Approximate values from a learned model for materials that may not exist:

monoclinic Ta$_{2}$SnO$_{6}$ [C2/c, monoclinic], carbon substituting for oxygen (CO) by ML-r²SCAN with HSE06 band edges (remark: further charges may be stable) → (0/-1) thermodynamic transition level above the valence band edge 0.89 eV